Surrogate-model predictions

cubic ZnTe (F-43m), Al_Zn–F_Te center | ML-predicted HSE06 hybrid DFT | complex binding energy for neutral pair from neutral constituents (isolated defects minus complex) 1.72 eV
β-Si3N4, Sb_Si–K_i center | ML-predicted HSE06 hybrid DFT | complex binding energy for (Sb_Si-K_i)^2- from Sb_Si^- + K_i^- (isolated defects minus complex) 1.85 eV
C (Fd-3m), interstitial Be next to interstitial vanadium (V, which isn't a vacancy) | ML-estimated HSE06 hybrid DFT | complex binding energy for (Be_i-vanadium_i)^+ from Be_i^0 + vanadium_i^+ (isolated defects minus complex) 2.06 eV
monoclinic HfO2, Fe_Hf–Se_O center | surrogate HSE06 hybrid DFT | complex binding energy for (Fe_Hf-Se_O)^2- from Fe_Hf^2- + Se_O^0 (isolated defects minus complex) 0.9 eV
α-SnO (P4/nmm), In on Sn's site next to Y on Sn's site | estimated HSE06 hybrid DFT | complex binding energy for neutral pair from neutral constituents (isolated defects minus complex) 0.85 eV
BN (F-43m), Si on B's site next to interstitial Cu | surrogate HSE06 hybrid DFT | complex binding energy for (Si_B-Cu_i)^2+ from Si_B^+ + Cu_i^+ (isolated defects minus complex) -0.55 eV
diamond-cubic Ge, Bi_Ge–W_Ge center | surrogate HSE06 hybrid DFT | complex binding energy for Fermi level in the middle of the gap (isolated defects minus complex) 0.27 eV
bixbyite In2O3, Sn_In–Ta_In center | surrogate HSE06 hybrid DFT | complex binding energy for (Sn_In-Ta_In)^3+ from Sn_In^+ + Ta_In^2+ (isolated defects minus complex) -0.63 eV
InGaZnO4 (P2/m), Ag on Zn's site next to a vacancy of Zn, an ordered alloy | surrogate HSE06 hybrid DFT | complex binding energy for neutral pair from neutral constituents (isolated defects minus complex) 1.07 eV
alpha-GaN, Sc_Ga–Cu_i center | ML-estimated HSE06 hybrid DFT | complex binding energy for neutral pair from neutral constituents (isolated defects minus complex) 0.32 eV
α-Al2O3, C_Al–Fe_Al center | ML-HSE06 hybrid DFT | complex binding energy for (C_Al-Fe_Al)^3+ from C_Al^2+ + Fe_Al^+ (isolated defects minus complex) 0.14 eV
monoclinic ZrO2 (P21/c), B_Zr–Be_i center | surrogate HSE06 hybrid DFT | complex binding energy for Fermi level at the host's own trapped hole's level (isolated defects minus complex) 0.82 eV
cubic Y2O3 (Ia-3), S_O–Zr_Y center | ML-estimated HSE06 hybrid DFT | complex binding energy for Fermi level in the middle of the gap (isolated defects minus complex) 0.34 eV
B4 ZnO, Al_Zn–Ti_Zn center | estimated HSE06 hybrid DFT | complex binding energy for (Al_Zn-Ti_Zn)^2+ from Al_Zn^+ + Ti_Zn^+ (isolated defects minus complex) -0.54 eV
CuAu-I ordered In0.5Ga0.5As, Li_Ga–Na_In center, ordered mixed crystal | ML-predicted HSE06 hybrid DFT | complex binding energy for (Li_Ga-Na_In)^0 from Li_Ga^0 + Na_In^0 (isolated defects minus complex) 0.68 eV
diamond cubic Si, C_Si–Mg_Si center | estimated HSE06 hybrid DFT | complex binding energy for (C_Si-Mg_Si)^2- from C_Si^0 + Mg_Si^2- (isolated defects minus complex) 0.91 eV
zinc-blende Si0.5Ge0.5, As_Ge–B_Ge center, ordered mixed crystal | estimated HSE06 hybrid DFT | complex binding energy for Fermi level at the valence band maximum (isolated defects minus complex) 0.24 eV
cubic Sc2O3, Al_Sc–Ca_Sc center | ML-HSE06 hybrid DFT | complex binding energy for (Al_Sc-Ca_Sc)^+ from Al_Sc^+ + Ca_Sc^0 (isolated defects minus complex) 0.84 eV
monoclinic Ga2O3, Be_Ga–P_O center | estimated HSE06 hybrid DFT | complex binding energy for (Be_Ga-P_O)^- from Be_Ga^- + P_O^0 (isolated defects minus complex) 0.3 eV
zinc-blende GaAs (F-43m), C_As–Be_i center | surrogate HSE06 hybrid DFT | complex binding energy for Fermi level at the valence band maximum (isolated defects minus complex) 1.09 eV
rutile TiO2 (P42/mnm), As on Ti's site next to Ta on Ti's site | surrogate HSE06 hybrid DFT | complex binding energy for neutral pair from neutral constituents (isolated defects minus complex) 0.62 eV
monoclinic ordered Hf0.5Zr0.5O2 (Pc), Al_Zr–Co_i center, ordered mixed crystal | ML-HSE06 hybrid DFT | complex binding energy for neutral pair from neutral constituents (isolated defects minus complex) 3.94 eV
4H-SiC (P63mc), Ba on C's site next to Zn on Si's site | ML-predicted HSE06 hybrid DFT | complex binding energy for (Ba_C-Zn_Si)^+ from Ba_C^2+ + Zn_Si^- (isolated defects minus complex) 2.7 eV
low quartz (SiO2), Nb_Si–Se_O center | ML-predicted HSE06 hybrid DFT | complex binding energy for (Nb_Si-Se_O)^+ from Nb_Si^+ + Se_O^0 (isolated defects minus complex) 0.6 eV